Estimates for ideal, clean interfaces

Compound, Theory, Remark, Work of separation [J/m²]
ZrRh3 (111) [Pm-3m]/NaCl (110) [Fm-3m], ML-estimated r2SCAN+rVV10, this method failed a lab check: work of separation, 0.83
LaCuOS (001) [P4/nmm]/PdS (001) [P42/m], ML-estimated r2SCAN+rVV10, -, 1.5
Nb3Si (110) [P42/n]/Ti3Al (0001) [P63/mmc], ML-estimated r2SCAN+rVV10, -, 4.35
MoC (10-10) [P-6m2]/YSF (0001) [P63/mmc], ML-estimated r2SCAN+rVV10, this method failed a lab check: work of separation, 0.46
ScB2 (0001) [P6/mmm]/Pd (100) [Fm-3m], ML-estimated r2SCAN+rVV10, -, 5.38
AlF3 (01-12) [R-3c]/FeSe2 (010) [Pnnm], ML-estimated r2SCAN+rVV10, -, 0.65
BaCu2O2 (100) [I41/amd]/GaAs (110) [F-43m], ML-estimated r2SCAN+rVV10, -, 0.73
ZrO2 (001) [P42/nmc]/GeSb2Te4 (0001) [R-3m], ML-estimated r2SCAN+rVV10, -, 0.33